Machine-learning estimates, not calculations

We ran estimated r2SCAN+rVV10 on KO(111) with a SrHg(100) overlayer (remark: this method failed a lab check: work of separation) and found that its separation work is 0.42 J/m^2.

We ran estimated r2SCAN+rVV10 on CuAl2(101) with a Lu(0001) overlayer and found that its separation work is 3.09 J/m^2.

We ran estimated r2SCAN+rVV10 on Gd2BiO2(001) with an YB12(100) overlayer and found that its separation work is 3.04 J/m^2.

When P4/mmm CuAu(101) on P-3m1 MgCl2(0001) is calculated with estimated r2SCAN+rVV10 (remark: this method failed a lab check: work of separation), the separation work is 0.3 J/m^2.

When PbS(110) with a BaI2(101) overlayer is calculated with estimated r2SCAN+rVV10, the separation work is 0.37 J/m^2.

We ran estimated r2SCAN+rVV10 on GdVO4(110) with a ZnGeN2(100) overlayer and found that its separation work is 1.03 J/m^2.

When DyCl3(001) with a ScSe(100) overlayer is calculated with estimated r2SCAN+rVV10 (remark: this method failed a lab check: work of separation), the separation work is 0.75 J/m^2.

When ThO2(110) with a NdCd(100) overlayer is calculated with estimated r2SCAN+rVV10 (remark: this method failed a lab check: work of separation), the separation work is 1.75 J/m^2.